Rough figures, taken from calculations and perturbed at random

| formula | space group | case | functional | remark | result |
|---|---|---|---|---|---|
| hexagonal boron nitride | No. 194 | V<sub>N</sub>-mediated F<sub>N</sub> diffusion, hexagonal, q = +3 | approximate r²SCAN | r2SCAN's barrier changed by -0.39 eV from the smaller supercell to the larger, so it may not be converged in the cell's size; The guest and the vacancy have formal charges of one sign, so they may repel, and be kept together only by the definition; At the highest saddle the closed shell isn't the lowest electronic state | three-dimensional migration energy 4.39 eV |
| trigonal silicon dioxide | No. 154 | H<sub>i</sub> migration, α-quartz, q = -1 | approximate HSE06 | - | barrier to migration in the [0 0 1] direction 0.03 eV |